However they are worded, all statements below give machine-learned estimates of the named method's results, not calculations or measurements. Some random noise has been added.

The stepwise interstitial binding energy for the vacancy-centred AlV cluster in diamond cubic Si (Fd-3m) with an extra Pt atom between lattice sites attached (remark: all defects neutral), according to estimated HSE06 hybrid DFT, is about 4.2 eV.
What does estimated HSE06 hybrid DFT give for the pair binding energy (neutral defects, isolated defects minus complex) of Ca on Ge's site next to Li on Ge's site in diamond-cubic Ge (Fd-3m)? 2.6 eV.
When a Fe dopant on an Al site complexed with a Bi dopant on an O site in rhombohedral lanthanum aluminum oxide is treated with estimated HSE06 hybrid DFT, the Eb (neutral pair from neutral constituents, energy released on pairing) is 1.3 eV.
Estimated HSE06 hybrid DFT puts the stepwise interstitial binding energy for Zr at an interstitial site attached to a single C4V defect in Si (silicon) (remark: all defects neutral) at 5.05 eV.
Here the segregation energy (dopant energy at the best interface site minus that inside the semiconductor) for a substitutional Si atom located at the Ge(111)/Hf3Si2 (U3Si2 type) boundary (remark: an idealized interface) is given by estimated r2SCAN meta-GGA as -0.1 eV.
The entry for an interface between CuZn and Si(111) containing the Ga-on-Si substitution (remark: an idealized interface) records the estimated r2SCAN meta-GGA energy of segregation (dopant at the optimal interface site minus dopant in the semiconductor) as -0.80 eV.
For a vacancy decorated with one P on adjacent substitutional sites in germanium (Ge) with interstitial Mn attached, the capture energy (drop in energy on adding one neutral interstitial to the neutral cluster) expected from estimated HSE06 hybrid DFT is 4.19 eV.
